non-crystalline Si24.9Sr7.8Y4.5O59.7N3.1 | an ML model of a learned potential | density 3.17 g/cm³
non-crystalline germanium-arsenic-selenium (7 at.% Ge, 30 at.% As and 63 at.% Se) | an ML model of a learned potential | density 4.15 g/cm³
non-crystalline gallium-antimony-tellurium-selenium (35 at.% Ga, 18 at.% Sb, 39 at.% Te and 8 at.% Se) | an ML model of a learned potential | density 5.29 g/cm³
amorphous Si95Sc5 oxynitride with 21% N | an ML model of a learned potential | density 2.48 g/cm³